Surrogate-model predictions

compound, space group, case, functional, remark, result
4H-SiC, P63mc, N on C's site next to interstitial Cu, ML-estimated DFT-HSE06, -, binding energy Eb (energy cost of separating the pair) for Fermi level in the middle of the gap -0.45 eV
diamond cubic Si, Fd-3m, sodium–sodium complex (Na_i–Na_i), estimated DFT-HSE06, shallow levels aren't counted, (0/+2) charge transition level above the VBM 0.98 eV
TiO2, P42/mnm, "antimony hopping between interstitial positions, rutile, charge state +1", ML-predicted DFT-HSE06, -, migration barrier 1.07 eV
BAs, F-43m, "Au migration by the interstitial mechanism, zinc-blende, charge +1", ML-predicted DFT-r2SCAN, -, migration barrier 1.18 eV
monoclinic HfO2, P21/c, nitrogen–barium complex (N_i–Ba_Hf), estimated DFT-HSE06, -, binding energy Eb (energy cost of separating the pair) for (Ba_Hf–N_i) (q = -3) formed from Ba_Hf (q = -2) + N_i (q = -1) 0.1 eV
bixbyite In2O3, -, calcium–bromine complex (Ca_In–Br_O), surrogate DFT-HSE06, -, binding energy Eb (energy cost of separating the pair) for (Br_O–Ca_In) (q = 0) formed from Br_O (q = +1) + Ca_In (q = -1) 0.62 eV
monoclinic ZrO2, P21/c, Ta on Zr's site next to interstitial Mn, estimated DFT-HSE06, -, binding energy Eb (energy cost of separating the pair) for (Ta_Zr–Mn_i) (q = +5) formed from Ta_Zr (q = +1) + Mn_i (q = +4) -0.58 eV
rutile GeO2, P42/mnm, fluorine–tantalum complex (F_i–Ta_Ge), estimated DFT-HSE06, -, binding energy Eb (energy cost of separating the pair) for neutral defects 3.5 eV
wurtzite GaN, P63mc, scandium–hafnium complex (Sc_Ga–Hf_Ga), estimated DFT-HSE06, -, binding energy Eb (energy cost of separating the pair) for (Hf_Ga–Sc_Ga) (q = +1) formed from Hf_Ga (q = +1) + Sc_Ga (q = 0) 0.1 eV
ordered Hf0.5Zr0.5O2, Pc, "zinc–magnesium complex (Zn_Zr–Mg_Zr), an ordered alloy", estimated DFT-HSE06, shallow levels aren't counted, (0/+1) charge transition level above the VBM 0.58 eV
w-AlN, -, zirconium–manganese complex (Zr_Al–Mn_Al), estimated DFT-HSE06, shallow levels aren't counted, (-1/0) charge transition level above the VBM 4.87 eV
ZB InP, -, nickel–zinc complex (Ni_i–Zn_In), ML-DFT-HSE06, shallow levels aren't counted, (-1/0) charge transition level above the VBM 0.8 eV
monoclinic Ga2O3, -, tin–calcium complex (Sn_Ga–Ca_Ga), ML-predicted DFT-HSE06, -, binding energy Eb (energy cost of separating the pair) for Fermi level at the conduction band minimum 0.42 eV
2H-WS2, P63/mmc, C on S's site next to Sc on W's site, ML-estimated DFT-HSE06, -, binding energy Eb (energy cost of separating the pair) for (C_S–Sc_W) (q = -2) formed from C_S (q = -1) + Sc_W (q = -1) 0.05 eV
alpha-quartz SiO2, -, zirconium–strontium complex (Zr_Si–Sr_Si), surrogate DFT-HSE06, -, binding energy Eb (energy cost of separating the pair) for neutral defects 1.13 eV
θ-Al2O3, -, zirconium–magnesium complex (Zr_Al–Mg_Al), estimated DFT-HSE06, shallow levels aren't counted, (-1/0) charge transition level above the VBM 5.87 eV